Predictions of a model fitted to DFT for materials that may not exist (not calculations):

Y3RuSe2(110) surface (space group Immm, orthorhombic) by ML-DFT (r2SCAN) => adsorption energy of HCOO calculated with the r²SCAN functional -3.42 eV
FeNi4Ir(211) surface (space group I213, cubic) by ML-RPBE => RPBE-calculated adsorption energy E_ads for CO -1.80 eV
ordered PtZn0.5Mg0.5(100) surface (space group P21, monoclinic) by ML-RPBE => RPBE-calculated adsorption energy E_ads for CO -1.37 eV
Ag2Nb15O32(10-11) surface (space group R-3, rhombohedral) by ML-RPBE => adsorption energy of atomic oxygen at the GGA-RPBE level -0.95 eV
Zn4FeGa11(111) surface (space group I4/mmm, tetragonal) by ML-RPBE => adsorption energy of atomic hydrogen at the GGA-RPBE level 0.13 eV
BaLi3F6 (space group P4/mmm), (001) surface by an ML model of the study of adsorption in HSE06 (starting from r2SCAN's structures) => HSE06 adsorption energy of CO -0.69 eV
CuSc2B4O10(112) surface (space group P21/c, monoclinic) by an ML model of the study of adsorption in HSE06+D4 (starting from r2SCAN+rVV10's structures) => ΔE_ads(CO) at the HSE06-D4 level -0.95 eV
K3Cr11S18(100) surface (space group C2/m, monoclinic) by ML-DFT (r2SCAN) => adsorption energy of CO calculated with the r²SCAN functional -0.86 eV